Surrogate-model predictions

* hexagonal CdS(11-20) on top of RbLuSe2(0001): ML-r²SCAN+rVV10 ideal work of separation (W_sep) 0.4 J/m²
* cubic C(100) on top of In2Ge2O7(010): ML-r²SCAN+rVV10 ideal work of separation (W_sep) 0.9 J/m²
* YbIn(100) on top of Cr5B3(112): ML-r²SCAN+rVV10 ideal work of separation (W_sep) 2.9 J/m²
* P63/mmc Ta2GaC(0001) on P63/mmc YSF(0001): ML-r²SCAN+rVV10 (remark: this method failed a lab check: work of separation) ideal work of separation (W_sep) 1.2 J/m²